Machine-learning estimates for possibly hypothetical materials.

At the ML-r²SCAN level, Pd on Si(110), with segregated In shows an interface energy of -3.42 J/m².

At the ML-r²SCAN level, PdSi/BeTe (001) shows an interface energy of 0.91 J/m².

At the ML-r²SCAN level, Lu3Si5/AlGaSb2 (001) shows an interface energy of 0.42 J/m².

At the ML-r²SCAN level, Hf2Ga3 on AlAs(001) shows an interface energy of 0.84 J/m².

According to ML-r²SCAN, NbPd3/AlGaSb2 (001) has an interface energy of 0.03 J/m².

At the ML-r²SCAN level, Zn on H-terminated diamond(110) shows an interface energy of -0.35 J/m².

At the ML-r²SCAN level, Sc3FeC4 on AlGaN2(0001) shows an interface energy of -0.06 J/m².

At the ML-r²SCAN level, Pt2Sn3/GaP (110) shows an interface energy of 0.88 J/m².

At the ML-r²SCAN level, Zr/CdSe (10-10) shows an interface energy of -0.98 J/m².

At the ML-r²SCAN level, NiAs2/F-terminated diamond (111) shows an interface energy of -4.44 J/m².

According to ML-r²SCAN, ErSi on InAs(110) has an interface energy of -0.28 J/m².

According to ML-r²SCAN, Ca5Sb3/Si (111) has an interface energy of 0.49 J/m².

At the ML-r²SCAN level, ScCu/AlGaN2 (0001) shows an interface energy of -1.01 J/m².

According to ML-r²SCAN, HfOs/InGaP2 (110) has an interface energy of 0.71 J/m².

At the ML-r²SCAN level, ReSi/Ga2AsP (110) shows an interface energy of 1.54 J/m².

At the ML-r²SCAN level, VB/In2AsP (001) shows an interface energy of 1.75 J/m².

At the ML-r²SCAN level, Hf5Si3 on In2AsP(001) shows an interface energy of 0.00 J/m².

According to ML-r²SCAN, Ti3Ir on Si(110), with segregated In has an interface energy of 0.21 J/m².

At the ML-r²SCAN level, RhO2/β-Ga2O3 (001) shows an interface energy of 1.84 J/m².

At the ML-r²SCAN level, ScRh3 on In2AsP(110) shows an interface energy of -0.25 J/m².

According to ML-r²SCAN, ZrMo2 on GaAs(110) has an interface energy of 0.18 J/m².

At the ML-r²SCAN level, Zr2Cu/AlN (000-1) shows an interface energy of 1.46 J/m².

At the ML-r²SCAN level, Sc5Si3/AlN (0001) shows an interface energy of 1.62 J/m².

According to ML-r²SCAN, ZrCu5 on AlN(000-1) has an interface energy of 1.71 J/m².